Output of a DFT surrogate:

With ML-rev-vdW-DF2, we obtain for ScTl2Se4 (R-3m) a formation energy of -0.7 eV/atom.
Calculations on monolayer WSe2/VSe2 with ML-r2SCAN+rVV10 yield a work of adhesion W_adh for rigid separation of 0.3 J m-2.
Calculations on a-Hf0.7Ta0.3O1.56N0.39 on an InGaAs2 substrate with ML-r2SCAN with hybrid band edges (remark: a learned potential made the glass; this method failed a lab check) yield a conduction band offset ΔE_c (positive if lower in the semiconductor) of 2.1 eV.
Calculations on monolayer Bi2Se3/Ta2Se with ML-r2SCAN+rVV10 yield a work of adhesion W_adh for rigid separation of 0.3 J m-2.